# Surrogate-model predictions for possibly hypothetical materials (not calculations)

We ran ML-r2SCAN meta-GGA on ScMnRh2 (Fm-3m, #225) and found that its volume-normalised absorption cross-section of a small spherical particle in water over 400–700 nm is 16.1 μm²/μm³. We ran ML-r2SCAN meta-GGA on Ga2Co4InSb3 (P-6m2, #187) and found that its volume-normalised absorption cross-section of a small spherical particle in water over 400–700 nm is 12.8 μm²/μm³. We ran ML-r2SCAN+rVV10 on Sc4InTe7 (P-3m1, #164) and found that its volume-normalised absorption cross-section of a small spherical particle in water over 400–700 nm is 10.0 μm²/μm³. We ran ML-r2SCAN meta-GGA on AlZrCu (P4/mmm, #123) and found that its volume-normalised absorption cross-section of a small spherical particle in water over 400–700 nm is 15.1 μm²/μm³. We ran ML-r2SCAN meta-GGA on Ca2PdGa3Ge4 (P-4m2, #115) and found that its volume-normalised absorption cross-section of a small spherical particle in water over 400–700 nm is 12.9 μm²/μm³. When SrNiGe2 (Cmcm, #63) is calculated with ML-r2SCAN meta-GGA, the volume-normalised absorption cross-section of a small spherical particle in water over 400–700 nm is 20.7 μm²/μm³. We ran ML-r2SCAN meta-GGA on Mn6CoIrPt10 (P2_1/c, #14) and found that its volume-normalised absorption cross-section of a small spherical particle in water over 400–700 nm is 10.4 μm²/μm³. We ran ML-r2SCAN meta-GGA on Sr2PtAl7 (P4mm) and found that its volume-normalised absorption cross-section of a small spherical particle in water over 400–700 nm is 13.6 μm²/μm³. When V4Fe4Ni3PdRu3Pt (F-43m, #216) is calculated with ML-r2SCAN meta-GGA, the volume-normalised absorption cross-section of a small spherical particle in water over 400–700 nm is 8.47 μm²/μm³. When Cu3AgAu4 (Pmma) is calculated with ML-r2SCAN meta-GGA, the volume-normalised absorption cross-section of a small spherical particle in water over 400–700 nm is 29.6 μm²/μm³. We ran ML-r2SCAN meta-GGA on NbS3 (P21/m) and found that its volume-normalised absorption cross-section of a small spherical particle in water over 400–700 nm is 9.9 μm²/μm³. We ran ML-r2SCAN meta-GGA on SrCuMnMg2 (I-4m2) and found that its volume-normalised absorption cross-section of a small spherical particle in water over 400–700 nm is 29.8 μm²/μm³. When Na5In6 (Immm, #71) is calculated with ML-r2SCAN meta-GGA, the volume-normalised absorption cross-section of a small spherical particle in water over 400–700 nm is 13.8 μm²/μm³. When Ba3Pt8Ga (R3m, #160) is calculated with ML-r2SCAN meta-GGA, the volume-normalised absorption cross-section of a small spherical particle in water over 400–700 nm is 13.6 μm²/μm³. We ran ML-r2SCAN meta-GGA on Sn2Ru3Zn (R-3m, #166) and found that its volume-normalised absorption cross-section of a small spherical particle in water over 400–700 nm is 17.9 μm²/μm³. When TaPdB2 (Pnma, #62) is calculated with ML-r2SCAN meta-GGA, the volume-normalised absorption cross-section of a small spherical particle in water over 400–700 nm is 13.5 μm²/μm³.